Machine-learning estimates, not calculations

When a PdSi(111) [Pnma]/CaF2(111) [Fm-3m] stack is calculated with ML-estimated r2SCAN+rVV10 (remark: this method failed a lab check: work of separation), the work of separation per unit area is 0.4 J/m^2. When a Ru5Si3(010) [Pbam]/Au(110) [Fm-3m] stack is calculated with ML-estimated r2SCAN+rVV10, the work of separation per unit area is 3.1 J/m^2. When a Co2MnSn(111) [Fm-3m]/Tc(10-11) [P63/mmc] stack is calculated with ML-estimated r2SCAN+rVV10, the work of separation per unit area is 4.99 J/m^2. When a NbB(111) [Cmcm]/BiNbO4(010) [Pnna] stack is calculated with ML-estimated r2SCAN+rVV10 (remark: this method failed a lab check: work of separation), the work of separation per unit area is 1.32 J/m^2. When a BiO2(111) [C2/c]/InNbO4(110) [P2/c] stack is calculated with ML-estimated r2SCAN+rVV10, the work of separation per unit area is 1.35 J/m^2. We ran ML-estimated r2SCAN+rVV10 on Pnma NiSi(001) on Fm-3m CaF2(111) (remark: this method failed a lab check: work of separation) and found that its work of separation per unit area is 0.61 J/m^2. When a NiAs(10-10) [P63/mmc]/YNi2(110) [Fd-3m] stack is calculated with ML-estimated r2SCAN+rVV10, the work of separation per unit area is 3.2 J/m^2. When a Ge4As2Te7(0001) [R-3m]/Li3Sb(111) [Fm-3m] stack is calculated with ML-estimated r2SCAN+rVV10, the work of separation per unit area is 0.51 J/m^2. When a ScAs(100) [Fm-3m]/Co2Al9(001) [P21/c] stack is calculated with ML-estimated r2SCAN+rVV10, the work of separation per unit area is 1.85 J/m^2. We ran ML-estimated r2SCAN+rVV10 on a Co2FeAl(100) [Fm-3m]/TaN(100) [Fm-3m] stack and found that its work of separation per unit area is 3.05 J/m^2. When a V3Sn(111) [Pm-3n]/Pd3P2S8(0001) [P-3m1] stack is calculated with ML-estimated r2SCAN+rVV10 (remark: this method failed a lab check: work of separation), the work of separation per unit area is 3.11 J/m^2. When Fd-3m LaRu2(100) on Pm-3m ZrRu(110) is calculated with ML-estimated r2SCAN+rVV10, the work of separation per unit area is 3.63 J/m^2. When a LaN(100) [Fm-3m]/ZnS(100) [F-43m] stack is calculated with ML-estimated r2SCAN+rVV10, the work of separation per unit area is 1.55 J/m^2. We ran ML-estimated r2SCAN+rVV10 on Ce(001) on a tungsten carbide-type TaN(10−10) substrate (remark: this method has passed no lab check, and failed one on pairs that react) and found that its interface separation energy is 2.99 J/m^2. When a TiRe(111) [Pm-3m]/Cr5B3(001) [I4/mcm] stack is calculated with ML-estimated r2SCAN+rVV10, the work of separation per unit area is 5.66 J/m^2. When a Be(0001) [P63/mmc]/AlGaN2(110) [Pmc21] [wurtzite (10-10)] stack is calculated with ML-estimated r2SCAN+rVV10 (remark: this method failed a lab check: work of separation), the work of separation per unit area is 1.97 J/m^2. We ran ML-estimated r2SCAN+rVV10 on P63/mmc Mg(10-10) on I-43d Th3Sb4(110) (remark: this method failed a lab check: work of separation) and found that its work of separation per unit area is 1.24 J/m^2. We ran ML-estimated r2SCAN+rVV10 on P4/mmm PdHg(111) on R-3m RbLaS2(10-14) (remark: this method failed a lab check: work of separation) and found that its work of separation per unit area is 1.14 J/m^2. When Fm-3m Au(100) on I4/mmm Ba2ZrO4(110) is calculated with ML-estimated r2SCAN+rVV10 (remark: this method failed a lab check: work of separation), the work of separation per unit area is 0.94 J/m^2. We ran ML-estimated r2SCAN+rVV10 on a ZrGe2(010) [Cmcm]/CuAl2(211) [I4/mcm] stack and found that its work of separation per unit area is 2.6 J/m^2. When Fm-3m SrCl2(111) on P-3c1 Mg4Ta2O9(0001) is calculated with ML-estimated r2SCAN+rVV10, the work of separation per unit area is 0.83 J/m^2. When a TbMg(100) [Pm-3m]/HoTl(111) [Pm-3m] stack is calculated with ML-estimated r2SCAN+rVV10, the work of separation per unit area is 2.37 J/m^2. We ran ML-estimated r2SCAN+rVV10 on a ScSe(100) [Fm-3m]/ThSe(100) [Fm-3m] stack and found that its work of separation per unit area is 0.58 J/m^2. When Fd-3m ZnAl2S4(111) on R-3m Bi2Te2S(0001) is calculated with ML-estimated r2SCAN+rVV10, the work of separation per unit area is 0.52 J/m^2. When a TiTe2(0001) [P-3m1]/Ag2MoO4(111) [Fd-3m] stack is calculated with ML-estimated r2SCAN+rVV10 (remark: this method failed a lab check: work of separation), the work of separation per unit area is 0.43 J/m^2. When P63/mmc Lu(0001) on P-31m PbSb2O6(11-20) is calculated with ML-estimated r2SCAN+rVV10 (remark: this method failed a lab check: work of separation), the work of separation per unit area is 5.56 J/m^2. We ran ML-estimated r2SCAN+rVV10 on an Au(110) [Fm-3m]/InGaO3(10-12) [P63/mmc] stack (remark: this method failed a lab check: work of separation) and found that its work of separation per unit area is 1.15 J/m^2. When a Ta2Te3(20-1) [C2/m]/ZrS3(001) [P21/m] stack is calculated with ML-estimated r2SCAN+rVV10 (remark: this method failed a lab check: work of separation), the work of separation per unit area is 0.24 J/m^2. We ran ML-estimated r2SCAN+rVV10 on a WB(001) [I41/amd]/Ta2Te3(20-1) [C2/m] stack and found that its work of separation per unit area is 0.94 J/m^2. When a Mo3Si(111) [Pm-3n]/Li2CeP2(0001) [P-3m1] stack is calculated with ML-estimated r2SCAN+rVV10 (remark: this method failed a lab check: work of separation), the work of separation per unit area is 2.36 J/m^2. We ran ML-estimated r2SCAN+rVV10 on a TiGa3(112) [I4/mmm]/CdF2(110) [Fm-3m] stack (remark: this method failed a lab check: work of separation) and found that its work of separation per unit area is 1.3 J/m^2. We ran ML-estimated r2SCAN+rVV10 on a NaYS2(10-14) [R-3m]/C(100) [Fd-3m] stack and found that its work of separation per unit area is 0.76 J/m^2.